formula	symmetry	theory	remark	result
LaAgZnSb2	P3m1	ML-r²SCAN	-	electronic part of the relative permittivity at the r²SCAN level 20.5
amorphous Si75B25 oxynitride with 70% N	-	ML-r2SCAN+rVV10	a learned potential made the glass	formation energy per atom (E<sub>form</sub>) -1.49 eV atom⁻¹
Zn<sub>3</sub>NiMgLi	P6<sub>3</sub>mc	ML-HSE06	-	predicted band gap 0.00 eV
YLi<sub>2</sub>KO<sub>3</sub>	P2<sub>1</sub>/c	ML-r²SCAN	-	conduction-band effective mass 0.67 m₀